# Machine-learning estimates (not first-principles results)

ML-r2SCAN+U run on Au1 Cr1 F6 in R3̄ (remark: without LO-TO splitting) finished: highest phonon wavenumber at q = 0 (without LO–TO splitting) = 541 cm^-1